ML estimates for real and hypothetical materials (not simulated directly):

Calculations on Cs3Ho2Cl9 (P21) with ML-HSE06 (remark: 4f levels left out) yield a predicted band gap in the presence of spin-orbit coupling of 6.23 eV.
Calculations on NaZn4As3 (R-3m) with ML-r2SCAN yield an ε_0 − ε_∞ of 20.1.
With ML-r2SCAN+U, we obtain for Li8Mn3Ti4O15 (Cmc21) a magnetic energy difference ΔE = E_other − E_FM (lowest-energy other order) of -63 meV per magnetic atom.
Calculations on TiSi3Ni20Ge4 (P4/mmm) with ML-r2SCAN yield an interband part of Im ε(ω) at a photon energy of 0.5 eV of 32.3.